Machine-learning estimates for materials that may not exist (not first-principles results).

| formula | method | remark | work of adhesion Wad for rigid separation [J/m²] |
|---|---|---|---|
| crystalline Ni3Pt/amorphous SiO2 interface | ML-r2SCAN | a learned potential made the glass | 0.6 |
| BeSn/amorphous HfSiO4 interface | ML-r2SCAN | a learned potential made the glass | 1.0 |
| Zn3La/amorphous HfO2 interface | ML-r2SCAN | a learned potential made the glass | 2.3 |
| Bi3Sr on amorphous SiO2 | ML-r2SCAN | a learned potential made the glass | 0.9 |